Surrogate-model predictions

GaF$_3$ (10$\bar{1}$4)/MgWO$_4$ (110)
functional: ML-estimated r2SCAN+rVV10
work of separation: 1.6 J/m²

HfTe$_2$ (0001)/PrNbO$_4$ (22$\bar{1}$)
functional: ML-estimated r2SCAN+rVV10
remark: this method failed a lab check: work of separation
work of separation: 0.4 J/m²

Ta-terminated Ta$_2$N (0001) (ε-Fe2N type)/Ag (001) interface
functional: ML-estimated r2SCAN+rVV10
remark: this method has passed no lab check, and failed one on pairs that react
work of separation: 3.3 J/m²

Ta$_2$C (01$\bar{1}$1)/CsAgO (110)
functional: ML-estimated r2SCAN+rVV10
remark: this method failed a lab check: work of separation
work of separation: 1.1 J/m²

body-centered cubic W (111)/NbPd$_3$ (001)
functional: ML-estimated r2SCAN+rVV10
work of separation: 4.9 J/m²

TiSe (10$\bar{1}$0)/FeCo (110)
functional: ML-estimated r2SCAN+rVV10
work of separation: 2.7 J/m²

PtP$_2$ (100)/BaZrO$_3$ (100)
functional: ML-estimated r2SCAN+rVV10
work of separation: 1.2 J/m²

TiAl$_3$ (101)/BaSb$_2$O$_6$ (11$\bar{2}$0)
functional: ML-estimated r2SCAN+rVV10
remark: this method failed a lab check: work of separation
work of separation: 3.3 J/m²

Pt$_2$Si (101)/Zr$_2$Si (211)
functional: ML-estimated r2SCAN+rVV10
work of separation: 3.4 J/m²

Ho (10$\bar{1}$0)/HfSi$_2$ (001)
functional: ML-estimated r2SCAN+rVV10
work of separation: 3.1 J/m²

tetragonal MoO$_2$ (101)/RbAgO (101)
functional: ML-estimated r2SCAN+rVV10
remark: this method failed a lab check: work of separation
work of separation: 0.5 J/m²

Sb(0001) on TiO2(100) (rutile structure)
functional: ML-estimated r2SCAN+rVV10
remark: this method failed a lab check: a work of adhesion's change between two substrates
work of separation: 0.3 J/m²